# Approximate values from a learned model for real and hypothetical materials (not simulated directly)

24.2Ga$_2$O$_3$-46HfO$_2$-19.9SiO$_2$-9.9ZrO$_2$ glass (mol%)
functional: ML-r2SCAN+rVV10
remark: a learned potential made the glass
density: 6.37 g/cm³

amorphous In35Sn33Ga32 oxide
functional: ML-r2SCAN+rVV10
remark: a learned potential made the glass
density: 6.35 g/cm³

amorphous Ge93Sb7 oxide
functional: ML-r2SCAN+rVV10
remark: a learned potential made the glass
density: 3.73 g/cm³

Ti$_{32}$Sn$_8$Se$_{60}$ glass
functional: ML-r2SCAN+rVV10
remark: a learned potential made the glass
density: 4.70 g/cm³

Y$_{67}$Hf$_{33}$ glass
functional: ML-DFT-r2SCAN
remark: a learned potential made the glass
density: 6.95 g/cm³

34.2In$_2$O$_3$-57.7SnO$_2$-8.1GeO$_2$ glass (mol%)
functional: ML-r2SCAN+rVV10
remark: a learned potential made the glass
density: 6.63 g/cm³

61ZrO$_2$-31PbO-8BaO glass (mol%)
functional: ML-r2SCAN+rVV10
remark: a learned potential made the glass
density: 6.28 g/cm³

82.8SnO$_2$-7.5Al$_2$O$_3$-9.7WO$_3$ glass (mol%)
functional: ML-r2SCAN+rVV10
remark: a learned potential made the glass
density: 6.27 g/cm³

Al$_{0.54}$B$_{0.26}$Si$_{0.2}$O$_{0.655}$N$_{0.63}$ glass
functional: ML-r2SCAN+rVV10
remark: a learned potential made the glass
density: 2.82 g/cm³

amorphous As27Sb16Ga4Te53
functional: ML-r2SCAN+rVV10
remark: a learned potential made the glass
density: 5.56 g/cm³

amorphous Fe73Si20Hf7 oxide
functional: ML-r2SCAN+rVV10
remark: a learned potential made the glass
density: 4.85 g/cm³

81HfO$_2$-16.4ZrO$_2$-2.6La$_2$O$_3$ glass (mol%)
functional: ML-r2SCAN+rVV10
remark: a learned potential made the glass
density: 8.70 g/cm³